Estimates for ideal, clean interfaces

| crystal | functional | remark | work of separation [J/m²] |
|---|---|---|---|
| Sr (111) on aluminium diboride-type ScB2 (10−11) | ML-estimated r2SCAN+rVV10 | this method has passed no lab check, and failed one on pairs that react | 1.56 |
| film of tetragonal CrO2 (101) on β′-TaRu (101) | ML-estimated r2SCAN+rVV10 | - | 4.03 |
| film of fluorite-type NiSi2 (110) on rock-salt PaAs (100) | ML-estimated r2SCAN+rVV10 | - | 1.85 |